Ti5In6 [C2/m], (100) surface | ML-r2SCAN meta-GGA | meta-GGA (r2SCAN) adsorption energy for *S -2.72 eV
CuLi3Zn [P2_1/m, No. 11], (301) slab | ML-RPBE | RPBE-calculated hydrogen adsorption energy ΔE_H* -0.33 eV
As3In4Sn [P-43m, No. 215], (110) slab | ML-RPBE | energy of adsorption of OH (GGA-RPBE) 0.03 eV
CF2Sc2 [R-3m, No. 166], (0001) slab | an ML model of the study of adsorption in HSE06+D4 (starting from r2SCAN+rVV10's structures) | E_ads of CO (HSE06+D4) -0.17 eV
Zr2Nb3AsC3 [I-42m], (102) surface | ML-RPBE | energy of adsorption of CO (GGA-RPBE) -2.16 eV
ScRuMg [P-62m], (30-31) surface | ML-RPBE | RPBE-calculated hydrogen adsorption energy ΔE_H* -0.79 eV
AuIn2Te4 [P3m1, No. 156], (02-21) slab | an ML model of the study of adsorption in HSE06 (starting from r2SCAN's structures) | ΔE_ads(CO) at the HSE06 level -0.29 eV
Cu4RbS8Zn [Cm, No. 8], (100) slab | ML-r2SCAN meta-GGA | meta-GGA (r2SCAN) adsorption energy for *F 0.22 eV
CoMoGe [I4/mmm], (001) surface | ML-RPBE | energy of adsorption of OH (GGA-RPBE) -0.03 eV
LaAg5 [P6/mmm], (0001) surface | an ML model of the study of adsorption in HSE06+D4 (starting from r2SCAN's structures) | hydrogen adsorption energy E_ads at the HSE06-D4 level -0.41 eV
As2Ga3InSb4Zn [R-3m, No. 166], (0001) slab | ML-RPBE | RPBE-calculated sulfur adsorption energy ΔE_S* 0.16 eV
AsOsZr [Pnma, No. 62], (210) slab | ML-r2SCAN meta-GGA | meta-GGA (r2SCAN) adsorption energy for *H -0.91 eV
N2PbSn [Pmc2_1, No. 26], (010) slab | ML-RPBE | RPBE-calculated oxygen adsorption energy ΔE_O* 1.77 eV
Al3Ge9La4Lu8 [Pmm2, No. 25], (001) slab | ML-RPBE | energy of adsorption of CO (GGA-RPBE) -1.11 eV
AuRh4Ti3 [P4/mmm, No. 123], (110) slab | ML-r2SCAN meta-GGA | meta-GGA (r2SCAN) adsorption energy for *N -1.45 eV
AsCr [R-3m, No. 166], (11-20) slab | an ML model of the study of adsorption in HSE06 (starting from r2SCAN's structures) | HSE06 ΔE_ads(C) 3.22 eV